Machine-learning estimates, not calculations

crystal; theory; remark; result
Na (110) coating on TiSi-terminated Mn5Si3-structured Ti₅Si₃ (101̄1); ML-predicted r2SCAN+rVV10; this method has passed no lab check, and failed one on pairs that react; work of interfacial separation per unit area 1.18 J/m2
trigonal HfSe₂ (0001)/tetragonal K₂HgO₂ (001); ML-predicted r2SCAN+rVV10; -; interface separation energy 0.28 J/m2
monoclinic V₂O₅ (001)/α-ThSiO₄ (100); ML-predicted r2SCAN+rVV10; -; interface separation energy 0.7 J/m2
orthorhombic Ca₃AsN (110)/cubic K₂PdCl₆ (111); ML-predicted r2SCAN+rVV10; -; interface separation energy 1.69 J/m2
fcc Al (111)/tetragonal PdHg (101); ML-predicted r2SCAN+rVV10; -; interface separation energy 2.36 J/m2
P63/mcm Ta5N6(10-10) on P63/mmc Ti(10-11); ML-predicted r2SCAN+rVV10; -; interface separation energy 5.53 J/m2
orthorhombic PtSi (101)/hexagonal ScB₂ (0001); ML-predicted r2SCAN+rVV10; -; interface separation energy 3.92 J/m2
fcc Al (110)/L-Mg₂NF (001); ML-predicted r2SCAN+rVV10; this method failed a lab check: work of separation; interface separation energy 1.3 J/m2